Surrogate-model predictions

[estimated r2SCAN+rVV10] Al(100) (Fm-3m) on top of Ta2Se(001) (P4/nmm): work of separation = 0.5 J/m²